Mo2CoPt (P6322)
functional: ML-DFT-r2SCAN
predicted bandgap energy: 0.00 eV

BaRhAuIn2 (P4/nmm)
functional: ML-DFT-r2SCAN
modulus of elasticity in shear: 19.0 GPa

TaNiGe (P21/m)
functional: ML-DFT-r2SCAN
plasma energy: 2.86 eV

Fe2Ge3Si (Fd-3m), germanium hopping between interstitial positions, path: the easiest
functional: ML-r²SCAN on a learned potential's paths
diffusion barrier: 0.44 eV